The numbers that follow are not calculations or measurements: all are machine-learned estimates of what the specified method would give. Some random noise has been added.

According to estimated r2SCAN, the interface segregation energy (lowest-energy interface site minus semiconductor bulk site) for an interstitial Nb atom at the buried interface of CoSi2-covered Si(111) (remark: an idealized interface) equals -2.0 eV.
In estimated HSE06, the interstitial-to-cluster binding energy associated with a vacancy decorated with three Sn on adjacent substitutional sites in Si (Fd-3m) with the Zn interstitial attached (remark: all defects neutral) is 3.10 eV.
The predicted defect-pair binding energy (all species neutral, positive for attraction) for a pair of adjacent defects in SiGe (F-43m) comprising interstitial Fe and an interstitial Pd atom, using estimated HSE06, is 1.2 eV.
Using estimated r2SCAN, we find that the dopant segregation energy for the Au interstitial placed at the Bi (arsenic type)-on-Ge(001) interface (remark: an idealized interface) is -1.79 eV.
In the estimated r2SCAN description of the interface between Al3Sc(111) and TiSi2(001) (C49 structure) containing a sheet density of 4.2e14 S atoms per cm² (remark: not checked against measurements), the separation energy per unit area (after relaxation, impurity kept on the side that minimizes the energy) is 0.7 J/m².
Evaluating the relaxed work of separation for the Tl(0001)/C40-type TaSi2(10-11) stack with Cr impurities at 1.4e15 cm⁻² between the layers (remark: this method has passed no lab check, and failed one on pairs that react) with estimated r2SCAN+rVV10 gives 1.8 J/m².
What does estimated r2SCAN give for the work of separation of an interface holding 4.3 atoms of N per square nanometre between Ir(111) and delafossite-type PtCoO2(01-12) (remark: not checked against measurements)? 1.12 J/m2.
Question: For one C atom in place of a host P atom and substitutional H on the P site on neighbouring sites in GaP (F-43m), what is the pair binding energy (neutral charge states, negative if unbound) in estimated HSE06? Answer: about 0.98 eV.
Estimated relaxed separation work for a film of Mo(110) on NbB(010) (CrB structure) with an amount of N equivalent to 0.50 ML at the interface (remark: this method has passed no lab check, and failed one on pairs that react) (estimated r2SCAN+rVV10): 3.8 J/m2.
If estimated HSE06 is used for one N atom in an interstitial position paired with one Na atom in an interstitial position at nearest-neighbour distance in bixbyite In2O3, the resulting pair stabilization energy (energy saved by combining two neutral defects into a neutral complex) is about 1.7 eV.
Within estimated HSE06, the pair binding energy for the first-neighbour pair formed by substitutional Y on the Si site and an extra Cr atom between lattice sites in β-Si3N4 (remark: all defects neutral) comes to 4.7 eV.
We consider the Lu5Si3/Si(001) heterointerface hosting substitutional As (remark: an idealized interface), for which the estimated r2SCAN interfacial segregation energy (energy at the preferred interface site, taking the semiconductor interior as zero) is -0.9 eV.
In the case of the first-neighbour pair formed by one C atom in place of a host Mo atom and the vanadium adatom in monolayer MoS2, the pair dissociation energy (energy needed to split the neutral pair into isolated neutral defects) from estimated HSE06 is 5.3 eV.
With the estimated HSE06 functional, the total cluster binding energy for a vacancy whose nearest neighbours include three Se and one Be in germanium (remark: all defects neutral) works out to 7.49 eV.
In estimated HSE06, the neutral binding energy (referenced to the two isolated neutral defects, positive if pairing is favoured) associated with an interstitial W atom immediately neighbouring one F atom in an interstitial position in germanium is about 0.8 eV.
If you need the binding energy (cost of moving the two defects far apart, all species neutral) for Si (Fd-3m) with Re on the Si sublattice sitting right next to substitutional Sc, estimated HSE06 gives about 1.7 eV.
Our estimated r2SCAN+rVV10 estimate of the relaxed work of separation (impurity left on the energetically preferred surface) for a film of Cu(111) on rutile-type RuO2(110) with 8.9 atoms/nm² of N at the interface (remark: this method has passed no lab check, and failed one on pairs that react) is about 0.93 J/m².
